Machine-learned estimates follow: all values approximate what the named method would give, and none is a calculation or measurement. Some random noise has been added.

The relaxed separation work (lower of the values for leaving the impurity on the film or on the substrate) obtained with ML-r2SCAN+rVV10 for α-MoB-type WB(112) coated with NiAl(110), with a sheet density of 6.9e14 boron atoms per cm² at the boundary (remark: this method has passed no lab check, and failed one on pairs that react) is 3.22 J/m2.
If you need the relaxed separation work for a layer of Ni(111) on a substrate of rutile-type RuO2(100) with 7.2e14 fluorine atoms per square centimetre sandwiched between them (remark: not checked against measurements), ML-r2SCAN gives about 1.5 J/m2.
The ML-r2SCAN prediction for the relaxed adhesion energy (work per area to split the interface, minimized over which surface keeps the impurity) of rutile-type RuO2(101) covered first with an amount of carbon equivalent to 0.75 ML and then with Pd(001) (remark: not checked against measurements) is 1.57 J/m2.
For CuPd(110) in contact with delafossite-type PtCoO2(01-12) across an interface containing 1/2 ML of sulfur (remark: this method has passed no lab check, and failed one on pairs that react), the ML-r2SCAN+rVV10 work of separation (relaxed separated slabs minus the joined interface, per unit area, with the impurity on its preferred side) is 1.13 J/m2.
For the interfacial work of separation (both surfaces relaxed, impurity retained by the one that binds it more strongly) for Cu(001) deposited over carbon at 5.0 atoms per nm² on V-terminated 211 MAX-type V2AlC(0001) (remark: not checked against measurements), the ML-r2SCAN value is about 3.7 J/m2.
We report the ML-r2SCAN+rVV10 relaxed separation energy per unit area for In(101) bonded to Al-terminated 211 MAX-type Ta2AlC(0001) with chlorine at an areal density of 8.2 nm^-2 in between (remark: this method has passed no lab check, and failed one on pairs that react) as 0.41 J/m2.
For the relaxed work of separation (cost per unit area of detaching the film, with the impurity on the more favourable face) for an interface holding aluminum at an areal density of 3.8 nm^-2 between Au(001) and rock salt-type MgO(001) (remark: this method failed a lab check: a work of adhesion's change between two substrates), the ML-r2SCAN+rVV10 value is 0.9 J/m2.
Within the ML-r2SCAN approximation, the film-substrate work of separation (including relaxation, with the impurity remaining on the surface where it is more stable) for the Al3Sc(111)/anti-CdI2-type Ta2C(0001) interface after the addition of carbon at a coverage of 0.19 ML (remark: not checked against measurements) takes the value about 3.68 J/m2.
Entry for the interface between Ir(111) and HfO2(110) (polar orthorhombic hafnia type) containing a sheet density of 5.5e14 oxygen atoms per cm² (remark: not checked against measurements): ML-r2SCAN work of adhesion (energy per area to part the interface into relaxed surfaces, leaving the impurity where the energy is lower) = about 0.6 J/m2.
ML-r2SCAN | the Ag(001)/B-type pentoxide-type Nb2O5(111) interface after the addition of sulfur at a coverage of 0.42 ML (remark: not checked against measurements) | relaxed work of separation (impurity left on the energetically preferred surface) | 0.14 J/m2
